Crystal  Functional  Remark  Predicted band gap excluding tail states [eV]
amorphous Ge22Sn13Te47S18  ML-r2SCAN+D3  a learned potential made the glass  1.09